# Properties predicted by machine learning (not first-principles results)

| compound | symmetry | system | method | remark | result |
|---|---|---|---|---|---|
| Ag3Cu3P2S8 | P1 | Sr on Ag's site | an ML model of the study of a defect (r²SCAN, against HSE06's band edges) | further charges may be stable | E_f(defect) at EF = (EV + EC)/2 for the most favorable chemical potentials 1.8 eV |
| Cu3POSe3 | Cm | Sb on Se's site | an ML model of the study of a defect (r²SCAN, against HSE06's band edges) | further charges may be stable | E_f(defect) at EF = (EV + EC)/2 for the most favorable chemical potentials 1.7 eV |
| rhombohedral ordered In0.5Ga0.5P | No. 160 | Ga-site Zn, in the growth that favours it most | ML-r²SCAN with HSE06 band edges | further charges may be stable | defect formation energy with EF halfway between the VBM and CBM -0.1 eV |
| cubic ordered Mg0.25Cd0.75Te | No. 215 | Cd-site Li, in the growth that favours it most | ML-r²SCAN+rVV10 with HSE06 band edges | further charges may be stable | defect formation energy with EF halfway between the VBM and CBM 0.2 eV |
| orthorhombic ordered Mg0.5Zn0.5Se | No. 33 | vacancy on the Se sublattice, in the growth that favours it most | ML-r²SCAN+rVV10 with HSE06 band edges | further charges may be stable | defect formation energy with EF halfway between the VBM and CBM 2.3 eV |
| wurtz-kesterite Ag2ZnSiS4 | - | Si-site P, in the growth that favours it most | ML-r²SCAN with HSE06 band edges | further charges may be stable | defect formation energy with EF halfway between the VBM and CBM 0.7 eV |
| Bi2Al4S9 | Pbam | Bi on Al's site, in the growth that favours it most | ML-r²SCAN with HSE06 band edges | further charges may be stable | defect formation energy with EF halfway between the VBM and CBM 1.2 eV |
| hexagonal Ga4SnSe7 | No. 187 | Ga-site Ir, in the growth that favours it most | ML-r²SCAN+rVV10 with HSE06 band edges | further charges may be stable | defect formation energy with EF halfway between the VBM and CBM 1.8 eV |
| orthorhombic BaB2S4 | No. 66 | vacancy on the B sublattice, in the growth that favours it most | ML-r²SCAN+rVV10 with HSE06 band edges | further charges may be stable | defect formation energy with EF halfway between the VBM and CBM 2.0 eV |
| ZnCoMo6S8 | P1 | Fe on Co's site | an ML model of the study of a defect (r²SCAN+rVV10, against HSE06's band edges, with one trapped carrier's self-interaction removed) | further charges may be stable | E_f(defect) at EF = (EV + EC)/2 for the most favorable chemical potentials 0.3 eV |
| FeGaTeO6 | P-31c | O vacancy, in the growth that favours it most | ML-r²SCAN with HSE06 band edges | further charges may be stable | defect formation energy with EF halfway between the VBM and CBM 1.5 eV |
| SrSi7P10 | P1 | Al on Si's site, in the growth that favours it most | ML-r²SCAN with HSE06 band edges | further charges may be stable | defect formation energy with EF halfway between the VBM and CBM 0.8 eV |